Machine-learning estimates, not calculations

cubic Ge(111) covered by γ-Ni(110); ML-estimated r2SCAN+rVV10 (remark: this method failed a lab check: work of separation); W_sep: 3.35 J/m^2
cubic LaMg2(100) covered by tetragonal FeNi(001); ML-estimated r2SCAN+rVV10; W_sep: 2.6 J/m^2
trigonal La2O2S(01-11) covered by tetragonal CoPt(001); ML-estimated r2SCAN+rVV10 (remark: this method failed a lab check: work of separation); W_sep: 1.73 J/m^2
fcc Cu(111) covered by cubic TiIr3(111); ML-estimated r2SCAN+rVV10; W_sep: 3.92 J/m^2
orthorhombic Ba2PdF6(100) covered by B1 NdTe(100); ML-estimated r2SCAN+rVV10 (remark: this method failed a lab check: work of separation); W_sep: 1.51 J/m^2
rhombohedral CdCN2(01-12) covered by tetragonal Zr3Ge(100); ML-estimated r2SCAN+rVV10 (remark: this method failed a lab check: work of separation); W_sep: 2.25 J/m^2
tetragonal Zr2Si(101) covered by hexagonal C(0001); ML-estimated r2SCAN+rVV10; W_sep: 1.05 J/m^2
hcp Er(0001) covered by cubic FeNi3(100); ML-estimated r2SCAN+rVV10; W_sep: 4.03 J/m^2
tetragonal La2Pd2O5(100) covered by ε-Ni3N(10-11); ML-estimated r2SCAN+rVV10 (remark: this method failed a lab check: work of separation); W_sep: 1.79 J/m^2
cubic MgAg(110) covered by monoclinic Nb6C5(110); ML-estimated r2SCAN+rVV10; W_sep: 2.47 J/m^2
orthorhombic CuSbS2(001) covered by chalcopyrite-type CuPN2(110); ML-estimated r2SCAN+rVV10; W_sep: 1.03 J/m^2
P4/mmm TiAlN2(110) [rock salt (100)] on P42/mnm RuO2(100); ML-estimated r2SCAN+rVV10; W_sep: 2.78 J/m^2